Surrogate-model predictions for known or invented materials:

Crystal  Symmetry  Case  Method  Remark  Result
La2SiN3Cl  #65  -  ML-DFT-r2SCAN  without LO-TO splitting  highest phonon wavenumber at q = 0 (without LO–TO splitting) 935 1/cm
Ba4Zn3GaPd12Au  P4/nmm  (001) surface  ML-r2SCAN+rVV10  -  work function Φ 2.75 eV
WTa2Ti  #225  (110) face  an ML model of the study of adsorption in HSE06 (starting from r2SCAN's structures)  -  HSE06 adsorption energy of CO -3.02 eV
PtPb4 deposited on GaAs(110)  -  -  ML-DFT-r2SCAN  -  interface energy 0.66 J/m²
NaTaO3/La0.5Y0.5Al0.25Sc0.75O3 heterojunction on a (001) Ba0.5Pb0.5TiO3 substrate  -  -  an ML model of a dielectric-dependent hybrid with spin–orbit coupling  this method failed a lab check  valence band lineup (first layer measured from the second layer) -0.13 eV
Ba4Ta2S9(0001) (P6_3/m) with a BeO(10-10) (P6_3mc) overlayer  -  -  ML-r2SCAN+rVV10  this method failed a lab check  work of interfacial separation 0.52 J/m²
melt-quenched amorphous W–P (32 at.% W and 68 at.% P, mass density 2.710 g cm⁻³)  -  -  ML-r2SCAN+rVV10  a learned potential made the glass  formation energy per atom (E_form) -0.06 eV atom⁻¹
β-(AlxGa1−x)2O3 (x = 0.625)/β-(AlxGa1−x)2O3 (x = 0.375) heterojunction on a (001) β-Al0.5Ga1.5O3 substrate  -  -  an ML model of a dielectric-dependent hybrid with spin–orbit coupling  this method failed a lab check  conduction band lineup (second layer measured from the first layer) -0.49 eV